Every entry in this file is a machine-learned estimate of what the listed functional would return, not a calculated or measured result. Some random noise has been added.

[surrogate HSE06] The pair stabilization energy (energy saved by combining two neutral defects into a neutral complex) for an extra F atom between lattice sites with an extra Ag atom between lattice sites as its nearest neighbour in monoclinic HfO2 is 4.29 eV.
With surrogate HSE06, the binding energy (energy released when two neutral defects form a neutral pair) for a defect pair in AlN (P63mc) with an interstitial Mo atom next to Ta at a site normally held by Al is 0.8 eV.
This section concerns GaN (P63mc) with the Mg_Ga substitutional defect sitting right next to the Br-on-N substitution (remark: all defects neutral), whose pair binding energy in surrogate HSE06 is 3.9 eV.
Going by surrogate HSE06, the defect-pair binding energy (all species neutral, positive for attraction) for a complex of the Ag interstitial and Zn at a site normally held by Sn at nearest-neighbour separation in rutile SnO2 should be about 4.0 eV.
Method: surrogate HSE06; property: neutral complex binding energy; structure: an added vanadium atom on top of the layer and a single Ga atom replacing Mo on neighbouring sites in monolayer MoSe2; value: about 3.22 eV.
The surrogate HSE06 complex binding energy (sum of the two neutral formation energies minus that of the neutral pair) for the nearest-neighbour pair of the As-on-Hf substitution and Co at an interstitial site in HfO2 (P21/c) is 2.1 eV.
The predicted pair binding energy for a complex of a vacancy left by a missing Zn atom and H at an interstitial site at nearest-neighbour separation in zinc-blende ZnS (remark: all defects neutral), using surrogate HSE06, is 4.54 eV.
The neutral binding energy (referenced to the two isolated neutral defects, positive if pairing is favoured) obtained with surrogate HSE06 for the Co interstitial and one Cl atom in place of a host O atom on neighbouring sites in rutile SnO2 is -0.80 eV.
Within surrogate HSE06, the binding energy (energy released when two neutral defects form a neutral pair) for a pair of adjacent defects in wurtzite ZnO comprising the Ti_i defect and substitutional Si on the O site comes to about 3.48 eV.
The surrogate HSE06 prediction for the neutral-pair binding energy (positive when the pair is more stable than its separate neutral parts) of a single vanadium interstitial with a single Mn atom replacing Hf as its nearest neighbour in HfSiO4 (I41/amd) is 8.9 eV.
This section concerns a pair of adjacent defects in cuprite Cu2O comprising Cl substituting for O and Sn at a site normally held by Cu, whose binding energy (cost of moving the two defects far apart, all species neutral) in surrogate HSE06 is 1.1 eV.
